Estimates from a network trained on simulations for materials that may not exist (not simulated directly).

* Y6CoZn(118) (#139): ML-r2SCAN specific surface energy 1.08 J m-2
* K3AlP2(011) (#2): ML-r2SCAN specific surface energy 0.28 J m-2
* Sc3Rh3PbSb2(10-10) (#189): ML-r2SCAN specific surface energy 1.18 J m-2
* V4InBi3S16(10-11) (#160): ML-r²SCAN+rVV10 specific surface energy 0.32 J m-2
* La4Co3O4(105) (#139): ML-r²SCAN+rVV10 specific surface energy 1.14 J m-2
* ThRuAuH2(10-10) (#194): ML-r2SCAN specific surface energy 1.07 J m-2
* Ra6Hf5TiO18 (C2/m), (001) surface: ML-r2SCAN specific surface energy 1.13 J m-2
* Bi3ScO6(110) (#36): ML-r2SCAN specific surface energy 0.35 J m-2
* Zn3TeO6(110) (#33): ML-r2SCAN specific surface energy 1.08 J m-2
* Tb2O2(CrO4) (#15), (010) surface: ML-r2SCAN specific surface energy 0.78 J m-2
* Ti10B3C(110) (#229): ML-r2SCAN specific surface energy 2.27 J m-2
* K10Cr3Sb3Se6O9(11-20) (#160): ML-r2SCAN specific surface energy 0.41 J m-2
* Sr2Al (Pnma), (001) surface: ML-r2SCAN specific surface energy 0.49 J m-2
* Hf2TcRu(110) (#225): ML-r2SCAN specific surface energy 2.62 J m-2
* Cu3Pt4Si4 (Ibam), (121) surface: ML-r2SCAN specific surface energy 1.16 J m-2
* Pt3Se(10-13) (#194): ML-r2SCAN specific surface energy 0.70 J m-2
* SrLa8Ir4 (I4/m), (001) surface: ML-r²SCAN+rVV10 specific surface energy 0.65 J m-2
* Ti2Cr2C3(01-12) (#166): ML-r2SCAN specific surface energy 2.01 J m-2
* Sn11GeSe24 (P-3m1), (10-11) surface: ML-r2SCAN specific surface energy 0.28 J m-2
* Ca2H3Br (P-3m1), (10-11) surface: ML-r2SCAN specific surface energy 0.47 J m-2
* LaGaO3(001) (#62): ML-r2SCAN specific surface energy 1.35 J m-2
* SbGeSe3(0001) (#162): ML-r2SCAN specific surface energy 0.03 J m-2
* HfSi (Pnma), (102) surface: ML-r2SCAN specific surface energy 1.91 J m-2
* MgScInS4(110) (#74): ML-r²SCAN+rVV10 specific surface energy 0.78 J m-2